These calculated values have been blurred a little, so none is exact

HfZrO4 in Pc, Mg occupying one Hf site and Al at a site normally held by Zr on neighbouring sites, an ordered alloy | approximate HSE06 (remark: Al_Zr–Mg_Hf can rearrange into a lower defect) | complex binding energy with E_F at mid-gap: 0.1 eV
alpha-quartz SiO2 in P3221, Mg_Si-S_O complex | approximate HSE06 (remark: the host may rearrange around Mg_Si(+1); a lower state of Mg_Si(+1) may be missing) | pair binding energy (Mg_Si(+1) + S_O(+1) → Mg_Si–S_O(+2)): 6.52 eV
wurtzite GaN, F occupying one N site in the first coordination shell of one B atom in place of a host Ga atom | approximate HSE06 | binding energy associated with B_Ga(0) + F_N(+2) → B_Ga–F_N(+2): 0.93 eV
In0.5Ga0.5As, with In and Ga in alternate (001) planes (the real alloy is mostly random), Be occupying one Ga site directly beside Zn on the Ga sublattice | approximate HSE06 | binding energy with pair and constituents neutral: 0.4 eV
silicon, C on Si's site next to interstitial N | approximate HSE06 | neutral binding energy: 0.67 eV
InGaZnO4 in P2/m, vacancy left by a missing O atom next to Zn on the Ga sublattice, an ordered alloy | approximate HSE06 | defect-pair binding energy for Zn_Ga(-1) + v_O(0) → Zn_Ga–v_O(-1): 0.08 eV
rock-salt MgO, Ga on Mg's site next to Sc on Mg's site | approximate HSE06 | binding energy (attraction positive) for Ga_Mg(+1) + Sc_Mg(+1) → Ga_Mg–Sc_Mg(+2): -0.27 eV
monoclinic ZrO2 in P21/c, Ca on Zr's site next to a vacancy of O | approximate HSE06 | pair binding energy for a Fermi level at mid-gap: 1.29 eV